ML-r2SCAN and r2SCAN+rVV10 predicts that triclinic Fr2C6H4O8S2·2H2O in P-1, triclinic has an ε_s of 5.1.
ML-HSE06, on the structure from r2SCAN+rVV10 gives rhombohedral MgSb2S4 in R-3m, rhombohedral an electronic contribution to the relative permittivity at the HSE06 level of 10.
ML-G0W0@HSE06 with spin-orbit coupling gives triclinic BaCaLaBiO6 in P-1, triclinic an estimated band gap of 4.4 eV.
ML-r2SCAN+rVV10 with HSE06 band edges predicts that Cu (110) [Fm-3m] on a PbO2 (110) [Fm-3m] substrate, fit 4 (remark: this method failed a lab check) has an E_c − E_F at the interface of -0.8 eV.
ML-r2SCAN meta-GGA gives a (111)-oriented tetragonal Ti6IrCu surface in I4/mmm, tetragonal a work function φ of 3.6 eV.
ML-r2SCAN meta-GGA predicts that a neutral vacancy on the nitrogen sublattice in orthorhombic Zr4N5 in Pbam, orthorhombic (N-rich) has a formation energy of 3.2 eV.
ML-r2SCAN+rVV10 predicts that Sr(111) on Ni2B(112) (CuAl2 structure) (remark: this method failed a lab check) has a reversible work per unit area to separate the interface into two free surfaces of 2.5 J/m2.
ML-DFT (PBEsol) predicts that a (211)-oriented tetragonal YZr5P6 surface in P42/mnm, tetragonal has a work function φ of 3.7 eV.
ML-r2SCAN+rVV10 gives orthorhombic SbAs2 in Pnnm, orthorhombic a shear modulus of 20 GPa.
ML-r2SCAN with HSE06 band edges gives interstitial Se in CaGa2Se4 in P-3m1 (in the growth that favours it most) (remark: further charges may be stable) an E_form (E_F at midgap) of 1.4 eV.
ML-r2SCAN meta-GGA predicts that a (213)-oriented tetragonal SrPd6As2 surface in P4/mmm, tetragonal has a work function φ of 4.1 eV.
ML-r2SCAN+rVV10 gives triclinic C8H8N8S2Zn in P-1, triclinic a shear modulus of 6 GPa.
ML-r2SCAN with HSE06's shift predicts that glassy Ge12P31Te52Se5 (at.%) (remark: a learned potential made the glass; this method failed a lab check) has an estimated Tauc optical gap of 0.6 eV.
ML-r2SCAN+rVV10 gives HfCd12As23 in P1 an estimated band gap of 0.0 eV.
ML-r2SCAN meta-GGA predicts that a (011)-oriented triclinic ZrScCu2Rh2 surface in P1, triclinic has a work function φ of 3.7 eV.
ML-HSE06 + spin-orbit coupling gives the GaAs1−xSbx (x = 0.625)/InAs1−xPx (x = 0.8125) interface, pseudomorphic on GaAs(110) (remark: this method failed a lab check) an E_v(GaAs0.375Sb0.625) - E_v(InAs0.1875P0.8125) of 0.9 eV.